These calculated values have been blurred a little, so none is exact

## m-ZrO2, Ge-on-Zr substitution in the first coordination shell of one Ti atom in place of a host Zr atom
approximate HSE06 results
+1/0 thermodynamic level (from VBM): 0.71 eV